These calculated values have been blurred a little, so none is exact.

Within the approximate r2SCAN (VASP, unrelaxed) approximation, the shift of the electron barrier for In for Ge in plane 1 (site 7, with 3 Ti, 2 Ge and 1 Si as neighbours) at a contact of amorphous Ti0.50(Si,Ge)0.50 on Si0.5Ge0.5, wide sample 3 takes the value about 0.0 eV.
What does approximate HSE06 (VASP, unrelaxed, k points: 2) give for the shift of the electron barrier of a substitutional phosphorus impurity at the amorphous-Ni0.50Si0.50-on-Si contact (sample 2, atomic plane 1, Si site 3, first shell of 2 Ni and 2 Si)? about -0.35 eV.
Method: approximate r2SCAN (VASP, relaxed); property: shift of the electron barrier; structure: P_Si at the a-Pt0.50Si0.50/Si contact (plane 4, site 1, 4 Si neighbours, sample 3); value: -0.90 eV.
As for Al_i in the a-Ti0.50(Si,Ge)0.50 layer of a contact to Si0.5Ge0.5 (site 1, coordination 1 Ti + 2 Ge + 2 Si, sample 12), the shift of the electron barrier with approximate r2SCAN (VASP, relaxed) comes out at about -0.14 eV.
The approximate r2SCAN (Ansatz, on VASP's structure) data give the shift of the electron barrier for a substitutional gallium impurity at the amorphous-Ti0.50Si0.50-on-Si contact (sample 15, atomic plane 2, Si site 4, first shell of 1 Ti and 4 Si) as 0.07 eV.
Q: What is the approximate HSE06 with spin–orbit coupling shift of the electron barrier for Sb for Si in plane 4 (site 3, with 4 Si as neighbours) at a contact of amorphous Ti0.50Si0.50 on Si, sample 7? A: -0.68 eV.
In approximate r2SCAN (VASP, relaxed, spin orbit: False), the shift of the electron barrier associated with In_Si at the a-Ti0.50Si0.50/Si contact (plane 2, site 1, 4 Si neighbours, sample 4) is 0.38 eV.
For Al_Si at the a-Ti0.50Si0.50/Si contact (plane 3, site 1, 4 Si neighbours, sample 11), the approximate r2SCAN (VASP, unrelaxed, k points: 4) shift of the electron barrier is about 0.33 eV.
With the approximate r2SCAN (VASP, relaxed) functional, the shift of the electron barrier for S_Si at the a-Ti0.50Si0.50/Si contact (plane 5, site 1, 4 Si neighbours, sample 17) works out to -0.64 eV.
